Machine-learning estimates, not calculations

| Crystal | Theory | Work of separation [J/m²] |
|---|---|---|
| Pbcn Rh2O3(001) on P-4m2 AlInAs2(100) [zincblende (110)] | estimated r2SCAN+rVV10 | 2.23 |